Estimated by a model fitted to DFT

According to estimated r2SCAN+rVV10, PbFCl-type LaSF (101)/rhombohedral SrCN₂ (011̄2) has a work of separation (WoS) of 0.97 J m-2. At the estimated r2SCAN+rVV10 level, a film of V (110) on rock salt-structured KBr (110) (remark: this method failed a lab check: a work of adhesion's change between two substrates) shows an interfacial cleavage energy of 0.56 J m-2. At the estimated r2SCAN+rVV10 level, fcc Pt (100)/orthorhombic Pd₃Te₂ (010) shows a work of separation (WoS) of 3.1 J m-2. According to estimated r2SCAN+rVV10, kagome CoSn (0001)/hexagonal Cr₂AlC (0001) has a work of separation (WoS) of 4.96 J m-2. At the estimated r2SCAN+rVV10 level, Fm-3m TaN(100) on C2/m Ni3Sn4(20-1) shows a work of separation (WoS) of 1.91 J m-2. At the estimated r2SCAN+rVV10 level, β′-TaRu (101)/L12 ScRh₃ (111) shows a work of separation (WoS) of 4.64 J m-2. At the estimated r2SCAN+rVV10 level, tetragonal TiAl (001)/rhombohedral Sr₃P₂O₈ (011̄2) (remark: this method failed a lab check: work of separation) shows a work of separation (WoS) of 1.11 J m-2. According to estimated r2SCAN+rVV10, CsCl-type ThTe (111)/SnSe (100) [Pnma] (remark: this method failed a lab check: work of separation) has a work of separation (WoS) of 1.62 J m-2. At the estimated r2SCAN+rVV10 level, a film of Ca (001) on molybdenum disilicide-structured WSi₂ (101) (remark: this method has passed no lab check, and failed one on pairs that react) shows an interfacial cleavage energy of 2.32 J m-2. At the estimated r2SCAN+rVV10 level, hexagonal Tm (0001)/scheelite-type ZrGeO₄ (112) (remark: this method failed a lab check: work of separation) shows a work of separation (WoS) of 3.71 J m-2. According to estimated r2SCAN+rVV10, monoclinic TaSb₂ (101̄)/rhombohedral ZnPtF₆ (011̄2) (remark: this method failed a lab check: work of separation) has a work of separation (WoS) of 0.66 J m-2. At the estimated r2SCAN+rVV10 level, Fm-3m Rh2P(111) on Cmce Ga(100) shows a work of separation (WoS) of 2.34 J m-2.